ML estimates for possibly hypothetical materials.

ML-DFT-HSE06 run on CaSn(BO3)2 [R-3], Ga on B's site (remark: further charges may be stable) finished: charge-state transition level (0/1-) referenced to the VBM = 5.33 eV
ML-DFT-r2SCAN run on rhombohedral Bi14Se13S8 [R-3] finished: ε_∞ (r2SCAN) = 14.4
ML-RPBE run on rhombohedral Ba7Mo6Ag [R-3], (0001) face finished: surface energy = 0.16 J/m²
ML-DFT-r2SCAN run on tetragonal Fe5Ge2O [I4/mcm], (411) face finished: surface energy = 1.04 J/m²
ML-r2SCAN+rVV10 run on Mo(110)/Li2S(110) interface, lattice match 4 (remark: this method failed a lab check) finished: interfacial work of separation = 1.35 J/m²
ML-DFT-r2SCAN run on rhombohedral MnRh4 [R-3m], (10-14) face finished: surface energy = 2.25 J/m²
ML-DFT-r2SCAN run on hexagonal Hf [P6_3/mmc], dilute Ru impurity finished: solution energy referenced to the solute's elemental chemical potential = 0.50 eV
ML-DFT-r2SCAN run on Ca2N deposited on AlGaAs2(001) finished: areal energy density of the interface = -0.61 J/m²
ML-DFT-r2SCAN run on Mg6Zr7AlIn3Cu6 [Immm] finished: predicted bandgap energy = 0.00 eV
ML-DFT-r2SCAN run on monoclinic Ti2SnO6 [C2/m] finished: ε_∞ (r2SCAN) = 5.35
ML-DFT-r2SCAN run on MgHfTeO6 [I-43d] finished: static relative permittivity = 18.8
ML-r2SCAN+rVV10 run on orthorhombic SnAg2GeSe4 [Pmn2_1], (230) face finished: VBM depth below vacuum = 5.36 eV
ML-DFT-r2SCAN run on rhombohedral BiSr3O6 [R-3], neutral missing O atom, at the O-rich extreme finished: E_f = -0.31 eV
ML-DFT-HSE06 run on rhombohedral GaBeBO4 [R-3], interstitial Cu (remark: further charges may be stable) finished: charge-state transition level (0/1-) referenced to the VBM = 5.52 eV
ML-DD-r2SCANH with spin-orbit coupling run on orthorhombic ScYSe3 [Cmcm] finished: predicted bandgap energy = 1.07 eV
ML-r2SCAN+U run on orthorhombic Bi2Sr3O6 [Cmce] finished: shear modulus G = 28.0 GPa